Estimates for ideal, clean interfaces

According to ML-estimated r2SCAN+rVV10, tetragonal ZrSiS (001) grown on orthorhombic Sb2S3 (100) (remark: this method failed a lab check: work of separation) has a work of separation per unit area of 0.3 J m-2.
According to ML-estimated r2SCAN+rVV10, the Ti (0001)/Re-terminated ReB2 (0001) interface (remark: this method has passed no lab check, and failed one on pairs that react) has an interface separation energy of 5.62 J m-2.